Rough figures, taken from calculations and perturbed at random

α-quartz SiO2, Mg on the Si sublattice in the first coordination shell of an interstitial Cu atom / approximate HSE06 (remark: the host may rearrange around Mg_Si–Cu_i(-3); Mg_Si–Cu_i(-3) may not be converged; Mg_Si–Cu_i can rearrange into a lower defect; the host may rearrange around Cu_i(-1)) / complex binding energy for total charge -3: -0.12 eV
zircon, ZrSiO4, V_O-V_Zr complex / approximate HSE06 (remark: the host may rearrange around v_O–v_Zr(+3); v_O–v_Zr(+3) may not be converged; the host may rearrange around v_Zr(+1); a lower state of v_Zr(+1) may be missing) / binding energy (positive if they attract) (Fermi level at the valence band's top): 1.22 eV
hexagonal La2O3, Y replacing a La atom paired with interstitial O / approximate HSE06 / +2/0 level, VBM-referenced: 0.73 eV
monoclinic ZrO2, single Hf atom replacing Zr and Mg on the Zr sublattice on neighbouring sites / approximate HSE06 / ε(0/-2) above the valence band maximum: 1.32 eV
silicon, interstitially diffusing H in charge state +1 / approximate r2SCAN / activation energy for migration (in all three dimensions): 0.03 eV
GaAs (F-43m), Ru interstitial [+2], zinc-blende / approximate r2SCAN (remark: At the highest saddle the closed shell isn't the lowest electronic state; If the spin changes on the way, to 2 unpaired electrons, the barrier in r2SCAN in the smaller cell could be as low as 1.29 eV; If the spin changes on the way, to 4 unpaired electrons, the barrier in r2SCAN in the smaller cell could be as low as 1.36 eV) / migration energy (in all three dimensions): 1.51 eV
crystalline InGaZnO4, with Ga and Zn ordered in rows, H_i-O_i complex / approximate HSE06 / binding energy for H_i(+1) + O_i(0) → H_i–O_i(+1): 0.14 eV
2H-MoS2 (P63/mmc), F on S's site next to P on S's site / approximate HSE06 / charge-conserving binding energy for F_S(0) + P_S(-1) → F_S–P_S(-1): 0.09 eV
bixbyite Sc2O3, complex of N substituting for O and the N-on-O substitution at nearest-neighbour separation / approximate HSE06 / binding energy associated with N_O(0) + N_O(+2) → N_O–N_O(+2): 3.8 eV
wurtzite AlN, S on N's site next to Ti on Al's site / approximate HSE06 / binding energy (positive if they attract) (S_N(+1) + Ti_Al(-1) → S_N–Ti_Al(0)): 1.79 eV
diamond-cubic Ge (Fd-3m), Al on Ge's site next to interstitial H / approximate HSE06 / complex binding energy with E_F at mid-gap: 0.46 eV
InP (F-43m), Ca migration by the vacancy mechanism, zinc-blende, on In's site, paired with a vacancy of In, charge -4 / approximate HSE06 (remark: The guest and the vacancy have formal charges of one sign, so they may repel, and be kept together only by the definition) / migration barrier (in all three dimensions): 1.66 eV
corundum (Al2O3), nearest-neighbor pair of a H_i interstitial and a vacancy on the aluminum site / approximate HSE06 (remark: v_Al can rearrange into a lower defect) / neutral binding energy: 6.82 eV
AlAs (F-43m), migration of interstitial Ca, zinc-blende, charge +2 / approximate r2SCAN / rate-limiting migration barrier (in all three dimensions): 1.59 eV
WSe2, Br(i) in charge state +1, bulk 2H / approximate r2SCAN / migration energy (within the (0 0 1) plane): 0.43 eV
ferroelectric orthorhombic HfO2, N at an O site beside N at an O site / approximate HSE06 / pair binding energy (N_O(+1) + N_O(+1) → N_O–N_O(+2)): 3.21 eV
Si3N4, In_int in the +1 charge state, β-phase / approximate r2SCAN / activation energy for migration (along [0 0 1]): 0.2 eV
monoclinic Ga2O3, nearest-neighbor pair of a H interstitial and Zr at a Ga site / approximate HSE06 / binding energy of the +2 complex: -0.17 eV
MgO (Fm-3m), Al atom occupying a Mg site paired with a H atom at an interstitial site / approximate HSE06 / binding energy of the pair in charge state +2: -0.41 eV
wurtzite GaN, 1NN complex of the Mn-on-Ga substitution with the In-on-Ga substitution / approximate HSE06 / pair binding energy at total charge +1: -0.2 eV
tetragonal rutile SnO2, Al_Sn substitutional defect and the N-on-O substitution side by side / approximate HSE06 (remark: Al_Sn–N_O(+3) has rearranged away from the named sites; N_O(+4) may not be converged; the host may rearrange around N_O(+4)) / energy released by the reaction Al_Sn(-1) + N_O(+4) → Al_Sn–N_O(+3): 3.94 eV
zinc-blende ZnTe, hydrogen interstitial beside substitutional nitrogen on the tellurium sublattice / approximate HSE06 (remark: the host may rearrange around N_Te–H_i(-2)) / binding energy at E_F = the conduction band's bottom: 0.95 eV
cubic ZnSe, one N atom in place of a host Se atom and Al substituting for Zn side by side / approximate HSE06 / binding energy (positive if they attract) (Al_Zn(+1) + N_Se(-1) → Al_Zn–N_Se(0)): 1.35 eV
bixbyite In2O3 (Ia-3), F on O's site next to interstitial H / approximate HSE06 / binding energy (positive if they attract) (Fermi level at mid-gap): -0.42 eV
quartz-type GeO2, Y-on-Ge substitution immediately neighbouring the H interstitial / approximate HSE06 (remark: the host may rearrange around Y_Ge–H_i(+2)) / ε(+2/+1) referenced to the valence band edge: 0.44 eV
C (Fd-3m), extra, interstitial H atom beside S at a C site / approximate HSE06 / binding energy of the pair in charge state -1: 1.93 eV
bixbyite Y2O3, Si substituting for Y paired with Si at an Y site / approximate HSE06 (remark: the host may rearrange around Si_Y–Si_Y(0)) / charge-neutral pair binding energy: 1.89 eV
cuprite Cu2O, Cl_O-H_i complex / approximate HSE06 / +1/0 transition level relative to the CBM (downward): 1.7 eV
B4 ZnO, nearest-neighbour configuration of a vacancy left by a missing Zn atom and the V_Zn defect / approximate HSE06 (remark: v_Zn–v_Zn(-4) may not be converged) / binding energy (positive if they attract) (v_Zn(-2) + v_Zn(-2) → v_Zn–v_Zn(-4)): -1.2 eV
NiSi (Pnma), vacancy-mediated Nb_Ni (V_Ni partner), orthorhombic / approximate r2SCAN / kinetic barrier to long-range diffusion (along [0 1 0]): 2.05 eV
ceria (CeO2) (Fm-3m), single O vacancy and the Sc_Ce substitutional defect on neighbouring sites / approximate HSE06 / depth of the +2/+1 level below the CBM: 2.04 eV
3C-SiC (F-43m), H_i interstitial beside phosphorus in place of one silicon atom / approximate HSE06 / binding energy with pair and constituents neutral: 0.9 eV